README: all listed values are machine-learned estimates of what the stated method would give and should not be cited as calculations or measurements. Some random noise has been added.

For the carbon–oxygen complex (C_Ga–O_Sb) in GaSb-I, we find the ML-estimated HSE06 binding energy (positive if they attract) (between neutral defects) to be about 1.0 eV.
The segregation energy obtained with ML-estimated r2SCAN for the Au interstitial at the boundary between Si(001) and a film of amorphous In0.8Nb0.2O1.7 (remark: an idealized interface; a learned potential made the glass) is -2.2 eV.
ML-estimated r2SCAN relaxed work of adhesion for fluorite-structured CaF2(111) coated with Co(0001), with Ti at an areal density of 9.2 nm^-2 at the boundary (remark: not checked against measurements): 0.92 J m⁻².
The short answer is that the ML-estimated r2SCAN interfacial dopant segregation energy for the O_i defect at the junction of ErAs and Si(001) (remark: an idealized interface) is about -1.6 eV.
Checked the ML-estimated r2SCAN bulk-to-interface transfer energy (dopant energy at the best interface site minus that in the semiconductor) for a single In atom replacing Si at the interface of amorphous SrO on SiGe(001) (remark: an idealized interface; a learned potential made the glass) and got -0.46 eV.
For interstitial vanadium added to a vacancy whose nearest neighbours include four Ge in diamond cubic Si (Fd-3m) (remark: all defects neutral), the binding energy of the added interstitial expected from ML-estimated HSE06 is 2.8 eV.
The ML-estimated r2SCAN prediction for the interfacial work of separation of a film of Ru(0001) on β-YF3-structured YF3(001) with B at a dose of 4.6e14 cm^-2 at the interface (remark: not checked against measurements) is about 0.9 J m⁻².
Here the relaxed adhesion energy (work per area to split the interface, minimized over which surface keeps the impurity) for an overlayer of Au(001) on ZrO2(210) (polar orthorhombic hafnia type) with Si at a coverage of 0.41 ML at the buried interface (remark: not checked against measurements) is given by ML-estimated r2SCAN as 1.09 J m⁻².
This section concerns $\mathrm{P_{Si}}$–$\mathrm{Cr_{Ge}}$ in zinc-blende Si$_{0.5}$Ge$_{0.5}$ (atomically ordered alloy), whose E$_{bind}$ for neutral defects (isolated defects minus complex) in ML-estimated HSE06 is about 2.0 eV.
